Machine-learning estimates, not calculations

ML-estimated r2SCAN+rVV10 gives P213 CoSi(110) on P4/mbm Mo3B2(100) a work per unit area to separate the interface into two free surfaces of 4.9 J m-2.

ML-estimated r2SCAN+rVV10 gives a Cmcm Y₃Ge₄ (001)/R3̄m Sb₂Te₃ (0001) junction (remark: this method failed a lab check: work of separation) a work per unit area to separate the interface into two free surfaces of 1 J m-2.

ML-estimated r2SCAN+rVV10 gives a P6/mmm YGa₂ (101̄1)/R3̄ CaSnO₃ (011̄2) junction (remark: this method failed a lab check: work of separation) a work per unit area to separate the interface into two free surfaces of 1.7 J m-2.

ML-estimated r2SCAN+rVV10 predicts that a Pnma NiGe (011)/Fm3̄m Na₂Se (111) junction (remark: this method failed a lab check: work of separation) has a work per unit area to separate the interface into two free surfaces of 0.5 J m-2.

ML-estimated r2SCAN+rVV10 gives a Pnnm Zr₂Se (010)/Imm2 Cu₂SnTe₃ (010) junction a work per unit area to separate the interface into two free surfaces of 2.1 J m-2.

ML-estimated r2SCAN+rVV10 gives Cmcm YSi(001) on Pn-3m Cu2O(111) (remark: this method failed a lab check: work of separation) a work per unit area to separate the interface into two free surfaces of 2.4 J m-2.

ML-estimated r2SCAN+rVV10 predicts that a P6₃mc ZnS (101̄0)/Pm3̄m CsPbCl₃ (100) junction has a work per unit area to separate the interface into two free surfaces of 0.5 J m-2.

ML-estimated r2SCAN+rVV10 predicts that a Fm3̄m Rh (111)/Fm3̄m CsH (100) junction (remark: this method failed a lab check: work of separation) has a work per unit area to separate the interface into two free surfaces of 1.5 J m-2.

ML-estimated r2SCAN+rVV10 predicts that Cmce BaB2Se6(001) on Fm-3m CaF2(110) has a work per unit area to separate the interface into two free surfaces of 0.4 J m-2.

ML-estimated r2SCAN+rVV10 gives a Pm3̄m NdHg (110)/Pnma LaCrO₃ (100) junction (remark: this method failed a lab check: work of separation) a work per unit area to separate the interface into two free surfaces of 2.2 J m-2.

ML-estimated r2SCAN+rVV10 gives a Cmc2₁ MoP₂ (010)/P6/mmm TiB₂ (0001) junction a work per unit area to separate the interface into two free surfaces of 4 J m-2.

ML-estimated r2SCAN+rVV10 gives a P4/mbm V₃B₂ (100)/Fm3̄m NiO (100) junction (remark: this method failed a lab check: work of separation) a work per unit area to separate the interface into two free surfaces of 2.6 J m-2.

ML-estimated r2SCAN+rVV10 predicts that a Fm3̄m Rh₂P (100)/P6₃/mcm Sc₅Si₃ (101̄0) junction has a work per unit area to separate the interface into two free surfaces of 4.8 J m-2.

ML-estimated r2SCAN+rVV10 predicts that an Ibam V₆Si₅ (010)/Fd3̄m LaNi₂ (100) junction has a work per unit area to separate the interface into two free surfaces of 3.3 J m-2.

ML-estimated r2SCAN+rVV10 predicts that P63/mmc AuSn(10-11) on Immm V3B4(112) has a work per unit area to separate the interface into two free surfaces of 2.3 J m-2.

ML-estimated r2SCAN+rVV10 predicts that I4/mmm WSi2(001) on Fd-3m ScNi2(100) has a work per unit area to separate the interface into two free surfaces of 4 J m-2.

ML-estimated r2SCAN+rVV10 predicts that a Fm3̄m Mg₂Si (110)/Fm3̄m Li₃Sb (100) junction has a work per unit area to separate the interface into two free surfaces of 1 J m-2.

ML-estimated r2SCAN+rVV10 gives a Fm3̄m Li₂Se (110)/P4₂/nmc HfO₂ (001) junction a work per unit area to separate the interface into two free surfaces of 0.8 J m-2.

ML-estimated r2SCAN+rVV10 gives Rh (001) on a LaPO₄ (001) substrate (remark: this method failed a lab check: a work of adhesion's change between two substrates) a reversible work per unit area to separate the interface into two free surfaces of 1 J m-2.

ML-estimated r2SCAN+rVV10 gives a F4̄3m ZnSe (110)/P4/nmm PrOBr (001) junction a work per unit area to separate the interface into two free surfaces of 0.2 J m-2.

ML-estimated r2SCAN+rVV10 gives a Fm3̄m Rh₂P (110)/I4/mmm La₂BiO₂ (101) junction a work per unit area to separate the interface into two free surfaces of 1.8 J m-2.

ML-estimated r2SCAN+rVV10 predicts that a P6̄m2 WN (101̄0)/Fm3̄m Co₂MnGe (100) junction has a work per unit area to separate the interface into two free surfaces of 3.4 J m-2.

ML-estimated r2SCAN+rVV10 predicts that a Pm3̄m MgPd (111)/Fd3̄m LiGa (111) junction has a work per unit area to separate the interface into two free surfaces of 2.5 J m-2.

ML-estimated r2SCAN+rVV10 gives a P4̄m2 InGaSb₂ (100) [zincblende (110)]/Pnma LaRhO₃ (001) junction a work per unit area to separate the interface into two free surfaces of 1.4 J m-2.

ML-estimated r2SCAN+rVV10 predicts that a Pm3̄n Mo₃Si (111)/P6₃/mmc Be (0001) junction has a work per unit area to separate the interface into two free surfaces of 4 J m-2.

ML-estimated r2SCAN+rVV10 predicts that a C2/c BiO₂ (111̄)/R3̄m CuRhO₂ (011̄2) junction has a work per unit area to separate the interface into two free surfaces of 1.6 J m-2.

ML-estimated r2SCAN+rVV10 gives a P6₃/mmc Zr₃Al₃C₅ (0001)/R3̄ CaPdF₆ (011̄2) junction (remark: this method failed a lab check: work of separation) a work per unit area to separate the interface into two free surfaces of 5.4 J m-2.

ML-estimated r2SCAN+rVV10 gives a P6₃/mmc MnBi (101̄0)/Fm3̄m Pt (100) junction a work per unit area to separate the interface into two free surfaces of 3.5 J m-2.

ML-estimated r2SCAN+rVV10 predicts that a P6̄2m TaN (112̄0)/P4/mmm NbRu (110) junction has a work per unit area to separate the interface into two free surfaces of 4 J m-2.

ML-estimated r2SCAN+rVV10 gives a P2₁/c MoO₂ (101̄)/P6̄m2 WC (112̄0) junction a work per unit area to separate the interface into two free surfaces of 3.6 J m-2.

ML-estimated r2SCAN+rVV10 predicts that P63/mmc AgCoO2(0001) on I-42d CuGaSe2(103) has a work per unit area to separate the interface into two free surfaces of 1.4 J m-2.

ML-estimated r2SCAN+rVV10 predicts that an Im3̄m Na (111)/R3̄m Ba₃As₂O₈ (0001) junction (remark: this method failed a lab check: work of separation) has a work per unit area to separate the interface into two free surfaces of 0.7 J m-2.